Surrogate-model predictions for real and hypothetical materials

We ran ML-r2SCAN with HSE06's shift on melt-quenched amorphous Ti0.37Mg0.31Al0.29Si0.03O1.55 (remark: a learned potential made the glass; this method failed a lab check) and found that its estimated optical band gap E_g from the Tauc plot is 4.4 eV.
When melt-quenched amorphous Si0.59Ge0.18B0.15Zr0.08O1.93 is calculated with ML-r2SCAN with HSE06's shift (remark: a learned potential made the glass; this method failed a lab check), the estimated optical band gap E_g from the Tauc plot is 6.2 eV.
When melt-quenched amorphous Te0.58Se0.36As0.06 is calculated with ML-r2SCAN with HSE06's shift (remark: a learned potential made the glass; this method failed a lab check), the estimated optical band gap E_g from the Tauc plot is 0.7 eV.
We ran ML-r2SCAN with HSE06's shift on melt-quenched amorphous Se0.82S0.09Si0.09 (remark: a learned potential made the glass; this method failed a lab check) and found that its estimated optical band gap E_g from the Tauc plot is 1.6 eV.